The numbers that follow are not calculations or measurements: all are machine-learned estimates of what the specified method would give. Some random noise has been added.

For interstitial hydrogen at the buried interface of Mo3Ga-covered Si(100) (remark: an idealized interface), the best-site segregation energy expected from surrogate r2SCAN meta-GGA is about -1.3 eV.
Note on arsenic on the Si sublattice located at the SiGe(100)/Au boundary (remark: an idealized interface): segregation energy (minimum dopant energy over interface sites minus its energy within the semiconductor) with surrogate r2SCAN meta-GGA is -1.07 eV.
According to surrogate r2SCAN meta-GGA, the interface segregation energy (referenced to the dopant inside the semiconductor, negative if the best interface site attracts it) for the Cu2As/Si(100) heterointerface hosting interstitial chromium (remark: an idealized interface) equals -0.8 eV.
The value we adopt for the surrogate r2SCAN meta-GGA interfacial segregation energy (energy at the preferred interface site, taking the semiconductor interior as zero) of substitutional sulfur on the Si site at an interface site in the Sb/Si(110) stack (remark: an idealized interface) is about -1.4 eV.
Within the surrogate r2SCAN meta-GGA approximation, the interface segregation energy (referenced to the dopant inside the semiconductor, negative if the best interface site attracts it) for boron at a site normally held by Ge at the Ge(100) face beneath a layer of NiAs2 (remark: an idealized interface) takes the value -0.4 eV.
